ML-r2SCAN predicts that Pd6NiPt in C2/m has a spin polarization P at the Fermi energy of -63 %.